Predictions of a model fitted to DFT

ML-r2SCAN run on rhombohedral PtNbGe2 (R-3, rhombohedral) finished: small-sphere absorption in water over the 400–700 nm range = 10.8 μm²/μm³
ML-r2SCAN run on monoclinic La6CuSe3S2 (C2/m, monoclinic) finished: small-sphere absorption in water over the 400–700 nm range = 26.3 μm²/μm³
ML-r2SCAN run on trigonal ordered LaMg0.125Zn0.875Au2 (P-31m, trigonal) finished: small-sphere absorption in water over the 400–700 nm range = 26.2 μm²/μm³
ML-r2SCAN run on Y2NiPdGe4 (Amm2) finished: small-sphere absorption in water over the 400–700 nm range = 15.9 μm²/μm³
ML-r2SCAN run on triclinic Pt6Ni2MgCa6 (P-1, triclinic) finished: small-sphere absorption in water over the 400–700 nm range = 20.8 μm²/μm³
ML-r2SCAN run on cubic Cu3Sb (Im-3m, cubic) finished: small-sphere absorption in water over the 400–700 nm range = 12.5 μm²/μm³
ML-r2SCAN run on tetragonal Ni2Ir2Ba (I4/mmm, tetragonal) finished: small-sphere absorption in water over the 400–700 nm range = 13.6 μm²/μm³
ML-r2SCAN run on monoclinic ZrPdSb (P21/c, monoclinic) finished: small-sphere absorption in water over the 400–700 nm range = 12.4 μm²/μm³
ML-r2SCAN run on monoclinic Ag2Au4Zr3 (C2/m, monoclinic) finished: small-sphere absorption in water over the 400–700 nm range = 16.7 μm²/μm³
ML-r2SCAN+rVV10 run on tetragonal PtBaP (P4/nmm, tetragonal) finished: small-sphere absorption in water over the 400–700 nm range = 21.0 μm²/μm³
ML-r2SCAN run on cubic AgLa4Te3 (Pm-3m, cubic) finished: small-sphere absorption in water over the 400–700 nm range = 21.1 μm²/μm³
ML-r2SCAN run on monoclinic Pd2Sc3Ge4 (C2/m, monoclinic) finished: small-sphere absorption in water over the 400–700 nm range = 13.7 μm²/μm³
ML-r2SCAN run on Lu2Ni2Pb (P4/mbm) finished: small-sphere absorption in water over the 400–700 nm range = 15.9 μm²/μm³
ML-r2SCAN run on YCo2GaC (Cmcm) finished: small-sphere absorption in water over the 400–700 nm range = 16.3 μm²/μm³
ML-r2SCAN run on orthorhombic ZrRu2Sr2N (Immm, orthorhombic) finished: small-sphere absorption in water over the 400–700 nm range = 19.0 μm²/μm³
ML-r2SCAN run on rhombohedral Ta3TiMg3As8 (R-3m, rhombohedral) finished: small-sphere absorption in water over the 400–700 nm range = 14.0 μm²/μm³
ML-r2SCAN run on monoclinic Zr2S3 (P21/m, monoclinic) finished: small-sphere absorption in water over the 400–700 nm range = 14.0 μm²/μm³
ML-r2SCAN run on Al3In10Ag20Sn2 (Cmc21) finished: small-sphere absorption in water over the 400–700 nm range = 11.4 μm²/μm³
ML-r2SCAN run on V5Mn4Ir (P4/mmm) finished: small-sphere absorption in water over the 400–700 nm range = 11.1 μm²/μm³
ML-r2SCAN run on Y3GeC (Cmcm) finished: small-sphere absorption in water over the 400–700 nm range = 16.0 μm²/μm³
ML-r2SCAN run on tetragonal Sn3Pt4Mg (I4/mmm, tetragonal) finished: small-sphere absorption in water over the 400–700 nm range = 18.7 μm²/μm³
ML-r2SCAN run on trigonal ordered Hf0.5Zr1.5BiP (P3m1, trigonal) finished: small-sphere absorption in water over the 400–700 nm range = 12.5 μm²/μm³
ML-r2SCAN+rVV10 run on tetragonal ScYLu2O (P4/mmm, tetragonal) finished: small-sphere absorption in water over the 400–700 nm range = 22.4 μm²/μm³
ML-r2SCAN run on hexagonal Sn3Li2Zr (P6/mmm, hexagonal) finished: small-sphere absorption in water over the 400–700 nm range = 13.5 μm²/μm³
ML-r2SCAN run on orthorhombic MnCr3B4 (Pmm2, orthorhombic) finished: small-sphere absorption in water over the 400–700 nm range = 12.7 μm²/μm³
ML-r2SCAN run on cubic PdPtBrIn (F-43m, cubic) finished: small-sphere absorption in water over the 400–700 nm range = 20.8 μm²/μm³
ML-r2SCAN run on Hf4InC2As (P-6m2) finished: small-sphere absorption in water over the 400–700 nm range = 15.3 μm²/μm³
ML-r2SCAN run on monoclinic Dy4GeAsTe2 (P2/m, monoclinic) finished: small-sphere absorption in water over the 400–700 nm range = 12.2 μm²/μm³
ML-r2SCAN run on Sr2Zn9Te3As4 (P21/m) finished: small-sphere absorption in water over the 400–700 nm range = 5.79 μm²/μm³
ML-r2SCAN run on Y4Ir2Ni (R-3m) finished: small-sphere absorption in water over the 400–700 nm range = 19.7 μm²/μm³
ML-r2SCAN run on tetragonal Sc11Ta3Te2Ir2Rh18 (P4/mmm, tetragonal) finished: small-sphere absorption in water over the 400–700 nm range = 13.6 μm²/μm³
ML-r2SCAN+rVV10 run on trigonal Pt3SiBi5 (P31m, trigonal) finished: small-sphere absorption in water over the 400–700 nm range = 12.3 μm²/μm³